Sr2LaPO6 (R3), interstitial H, in the growth that favours it most by ML-r²SCAN with HSE06 band edges (remark: further charges may be stable) → charge-state +1 formation energy (EF at the VB maximum) -1.73 eV
InIrBa (P2₁/c, monoclinic) by ML-r2SCAN → Young's modulus (Y) 44.4 GPa